Surrogate-model predictions

Formula & Method & Remark & Work of separation [J/m2] \\
\hline
orthorhombic Cr$_{3}$C$_{2}$(001) on rhombohedral MoS$_{2}$(0001) & ML-r2SCAN+rVV10 & this method failed a lab check: work of separation & 1.73 \\
V(110) on a molybdenum disilicide-type WSi$_{2}$(101) substrate & ML-r2SCAN+rVV10 & this method has passed no lab check, and failed one on pairs that react & 4.55 \\
Ccce AuSn4(001) on I-42d AgInSe2(101) & ML-r2SCAN+rVV10 & this method failed a lab check: work of separation & 0.57 \\
CuAu(101) on a ruthenium diboride-type OsB$_{2}$(210) substrate & ML-r2SCAN+rVV10 & this method has passed no lab check, and failed one on pairs that react & 2.72 \\
orthorhombic Cu$_{3}$Sn(100) on CsCl-type TmTl(111) & ML-r2SCAN+rVV10 & - & 2.06 \\
Pm-3m Ni3Si(111) on Ibam V6Si5(110) & ML-r2SCAN+rVV10 & - & 4.28 \\
Rh(001) on a wurtzite-type AlN(10$\bar{1}$0) substrate & ML-r2SCAN+rVV10 & this method failed its lab check & 3.26 \\
tetragonal MnIr(110) on CdSb-type ZnAs(001) & ML-r2SCAN+rVV10 & this method failed a lab check: work of separation & 2.5 \\
cubic SrTl(110) on cubic ScAl$_{3}$(110) & ML-r2SCAN+rVV10 & - & 1.8 \\
Fe(110) on NaTaO3(120) (orthorhombic perovskite structure) & ML-r2SCAN+rVV10 & this method failed a lab check: a work of adhesion's change between two substrates & 1.07 \\
cubic LuPd(100) on δ-NbN(100) & ML-r2SCAN+rVV10 & - & 2.69 \\
CsCl-type TmTl(110) on cubic AlP(100) & ML-r2SCAN+rVV10 & this method failed a lab check: work of separation & 1.94 \\
tetragonal Sr$_{4}$As$_{2}$O(001) on monoclinic ZrO$_{2}$(11$\bar{1}$) & ML-r2SCAN+rVV10 & - & 0.7 \\
fcc Rh(100) on cubic Ni$_{3}$Ge(111) & ML-r2SCAN+rVV10 & - & 4.44 \\
tetragonal Zr$_{5}$Te$_{4}$(100) on rhombohedral KLaO$_{2}$(10$\bar{1}$4) & ML-r2SCAN+rVV10 & this method failed a lab check: work of separation & 0.28 \\
tetragonal TiAlN$_{2}$(110) [rock salt (100)] on NaCl-type ThGe(100) & ML-r2SCAN+rVV10 & - & 1.75 \\